Surrogate-model predictions for known or invented materials.

ML-r²SCAN + spin-orbit coupling run on C₁₆H₁₃FBr₂O₂ (#2) finished: conduction spin splitting coefficient α = 0.0000 eV Å
ML-DFT (r2SCAN) run on BaLa₂S₄ (#63), evaluated at temperature T = 300 K finished: frequency below which heat is carried (90%) = 122 cm-1
ML-r²SCAN+U run on AsO₂Te (#2), evaluated at temperature T = 300 K finished: lattice thermal conductivity = 1.52 W/(m K)
ML-DFT (r2SCAN) run on ordered ZnTe₀.₈₇₅S₀.₁₂₅ (#216) finished: largest thickness coupling k2 = 0.00 %
ML-DFT (r2SCAN) run on La₂TiPtS₇ (#38) finished: vibrational free energy (1000 K) = -354 meV/atom
ML-DFT (r2SCAN) run on ScHfCAs (#186) finished: interband ε2 (1.25 eV) = 14.6
ML-DFT (r2SCAN) run on La₂Au₄Zn₃Ge (#115) finished: interband ε2 (0.5 eV) = 89
ML-DFT (r2SCAN) run on Y₆MnSi₂S₁₄ (#143), evaluated at temperature T = 300 K finished: tunnelling percent of conductivity = 15.1
ML-r²SCAN+rVV10 run on cubic Li₂Te (111) covered by tetragonal AgLaOS (001) finished: interface dipole = 0.69 eV
ML-DFT (r2SCAN) run on MgNiB₃ (#38) finished: Debye temperature = 826 K
ML-DFT (r2SCAN) run on In₆GaCoPdO₈ (#1) finished: vibrational free energy (200 K) = 35.1 meV/atom
ML-DFT (r2SCAN) run on Pt₁₂ZnIn₃ (#123) finished: mean interband ε2 from 800 to 2500 nm = 30.0
ML-r²SCAN+rVV10 shifted to the HSE06 gap run on Ca(NH₃)₂F₂ (#12) finished: predicted onset above band gap = 0.268 eV
ML-DFT (r2SCAN) run on CrMnIrLi (I4mm) finished: universal anisotropy index = 1.40
ML-DFT (r2SCAN) run on Ca₃MgIn₃CoSn (#164) finished: interband ε2 (3 eV) = 12.2
ML-DFT (r2SCAN) run on RaAl₂O₄ (#227), neutral oxygen vacancy (VO) finished: change of the net moment by a vacancy = -0.002 μB